| Formula | Space group | Functional | Static permittivity |
|---|---|---|---|
| BaZnS2 | Pmn21 | ML-r²SCAN and r²SCAN+rVV10 | 13.0 |